{"formula": "MgCd7Te8", "sg": "F-43m", "case": "Cd on Te's site", "xc": "ML-r2SCAN+rVV10 with HSE06 band edges", "remark": "further charges may be stable", "transition level above valence band (0/-1) [eV]": 1.66}
{"formula": "monoclinic CaO₄Sc₂", "sg": "P2₁/c", "case": "oxygen vacancy (V_O)", "xc": "ML-r2SCAN with HSE06 band edges", "remark": "further charges may be stable", "transition level above valence band (0/-1) [eV]": 5.04}
{"formula": "K3Cu3As2", "sg": "R-3m", "case": "As vacancy", "xc": "ML-DD-RSH-CAM", "remark": "further charges may be stable", "transition level above valence band (0/-1) [eV]": 2.26}
{"formula": "tetragonal As₂MgSi", "sg": "I4̄2d", "case": "carbon replacing arsenic (C_As)", "xc": "ML-DFT-HSE06", "remark": "further charges may be stable", "transition level above valence band (0/-1) [eV]": 0.08}
{"formula": "triclinic C₂₂H₂₀N₂O₈", "sg": "P1̄", "case": "antisite nitrogen on the carbon sublattice (N_C)", "xc": "ML-r2SCAN with HSE06 band edges", "remark": "further charges may be stable", "transition level above valence band (0/-1) [eV]": 2.28}
{"formula": "monoclinic CdC₄O₂H₄Cl₂", "sg": "C2/m", "case": "carbon vacancy (V_C)", "xc": "ML-DFT-HSE06", "remark": "further charges may be stable", "transition level above valence band (0/-1) [eV]": 3.62}
{"formula": "MnZn2Ga2P4", "sg": "I-42m", "case": "Li on Mn's site", "xc": "ML-r2SCAN with HSE06 band edges", "remark": "further charges may be stable", "transition level above valence band (0/-1) [eV]": 0.06}
{"formula": "monoclinic In₂MgO₄Si", "sg": "Cm", "case": "germanium replacing indium (Ge_In)", "xc": "ML-r2SCAN with HSE06 band edges", "remark": "further charges may be stable", "transition level above valence band (0/-1) [eV]": 1.02}
{"formula": "monoclinic Ba₂F₂O₉Ti₄", "sg": "C2/m", "case": "gadolinium replacing titanium (Gd_Ti)", "xc": "ML-DFT-HSE06", "remark": "further charges may be stable; 4f levels left out", "transition level above valence band (0/-1) [eV]": 0.85}
{"formula": "Ag5CuB10O18", "sg": "P21", "case": "Cu on Ag's site", "xc": "ML-DFT-HSE06", "remark": "further charges may be stable", "transition level above valence band (0/-1) [eV]": 2.71}
{"formula": "monoclinic HoO₄Ta", "sg": "C2/c", "case": "tungsten replacing tantalum (W_Ta)", "xc": "ML-DD-RSH-CAM", "remark": "further charges may be stable; 4f levels left out", "transition level above valence band (0/-1) [eV]": 5.08}
{"formula": "monoclinic AlGd₂O₆Sc", "sg": "P2₁/c", "case": "antisite scandium on the gadolinium sublattice (Sc_Gd)", "xc": "ML-r2SCAN with HSE06 band edges", "remark": "further charges may be stable", "transition level above valence band (0/-1) [eV]": 5.71}
{"formula": "monoclinic LuSe₄Ta", "sg": "P2/c", "case": "lutetium self-interstitial (Luᵢ)", "xc": "ML-r2SCAN with HSE06 band edges", "remark": "further charges may be stable", "transition level above valence band (0/-1) [eV]": 1.47}
{"formula": "tetragonal GaIr₂Nb₂Sb", "sg": "I4̄2d", "case": "carbon replacing antimony (C_Sb)", "xc": "ML-r2SCAN with HSE06 band edges", "remark": "further charges may be stable", "transition level above valence band (0/-1) [eV]": 0.31}
{"formula": "rhombohedral N₂SnSr", "sg": "R3̄m", "case": "iron replacing strontium (Fe_Sr)", "xc": "ML-DFT-HSE06", "remark": "further charges may be stable", "transition level above valence band (0/-1) [eV]": 2.09}
{"formula": "TiTaVO6", "sg": "R3", "case": "Ta vacancy", "xc": "ML-DFT-HSE06", "remark": "further charges may be stable", "transition level above valence band (0/-1) [eV]": 0.89}